Task: estimate the ML-r²SCAN result for intermetallic Sr2Pd4Sn3Zn in P-4m2.
Answer: free-carrier plasma frequency 4.72 eV

Task: estimate the ML-r2SCAN+rVV10 result for CaSe(100) on top of fcc Co(100) (remark: this method failed a lab check).
Answer: work per unit area to separate the interface into two free surfaces 1.25 J/m^2

Task: estimate the ML-HSEsol result for As8NiS7Si8 in P1.
Answer: predicted band gap Eg 1.08 eV

Task: estimate the ML-r²SCAN result for a (071) slab of Y2Zn3Fe6S15 (yttrium zinc iron sulfide) in P2221.
Answer: IP 5.64 eV

Task: estimate the ML-r²SCAN result for FeTiO (iron titanium oxide) in C2.
Answer: predicted band gap Eg 0.00 eV

Task: estimate the ML-r2SCAN+rVV10 result for single-layer arsenene in contact with Au(110).
Answer: unrelaxed interfacial cleavage energy 1.00 J/m^2

Task: estimate the ML-r2SCAN+rVV10 with HSE06 band edges result for SiC(111)A [F-43m] with a WSe2(0001) overlayer, lattice match 2.
Answer: valence band offset (WSe2 relative to SiC) 0.23 eV

Task: estimate the ML-r2SCAN+rVV10 result for amorphous Si36Zr32Hf32 oxynitride with 6% N (remark: a learned potential made the glass).
Answer: gravimetric density 5.59 g/cm³

Q: What does ML-r²SCAN give for intermetallic MgIr2Sn in Fm-3m?
A: The free-carrier plasma frequency is 4.40 eV.

Task: estimate the ML-r²SCAN result for the (10-1) surface of K2ZnSiTe4 in C2/c.
Answer: γ_surf 0.16 J/m^2

Task: estimate the ML-r2SCAN with hybrid band edges result for the GaN/a-Zr0.9La0.1O1.42N0.35 interface (remark: a learned potential made the glass; this method failed a lab check).
Answer: conduction band offset (Zr0.9La0.1O1.42N0.35 relative to GaN) 0.95 eV

Task: estimate the ML-r2SCAN+rVV10 result for a neutral S vacancy in NbS3 in P21/m (S-rich).
Answer: ΔEf 0.86 eV